These calculated values have been blurred a little, so none is exact

Q: What does approximate HSE06 give for a complex of carbon replacing an oxygen atom and tantalum at a hafnium site in o-HfO2 (Pca21)?
A: The binding energy (positive if they attract) (between neutral defects) is 2.48 eV.